Rough figures, taken from calculations and perturbed at random.

Going by approximate r2SCAN+rVV10 with HSE06 band edges, the conduction-band edge of PdSe<sub>2</sub> above that of WSeS for the 2D heterostructure PdSe<sub>2</sub>/WSeS should be 0.18 eV.
Using approximate HSE06, we find that the binding energy E<sub>b</sub> for neutral defects (positive if bound) for the S<sub>Si</sub>-Te<sub>Si</sub> complex in diamond cubic silicon (Fd-3m) is 2.39 eV.
In this work, the E<sub>seg</sub> relative to the bulk for Ga for Ge in the film (site 7, with 7 Ti and 1 Ge as neighbours) at a contact of amorphous Ti0.50Ge0.50 on Ge, sample 1 at the approximate HSE06+SOC level is 0.07 eV.
With approximate r2SCAN+rVV10 with HSE06 band edges, the conduction-band edge of ZrSSe above that of SnSe<sub>2</sub> for ZrSSe on SnSe2 is -0.1 eV.
Estimated binding energy E<sub>b</sub> for neutral defects (positive if bound) for N on P's site next to interstitial H in zinc-blende GaP (F-43m) (approximate HSE06): about 1.20 eV.
The entry for the O<sub>i</sub> defect in HfZrO<sub>4</sub> (HZO) (Pc, long-range-ordered alloy) records the approximate r²SCAN metastable (0/-1) charge transition level above the VBM as 1.81 eV.
At the approximate r2SCAN+rVV10 level, the work of separation W<sub>sep</sub> for Sc(0001) on TiSi2(001) (C49 structure) (remark: this method failed its lab check) is about 3.73 J/m^2.
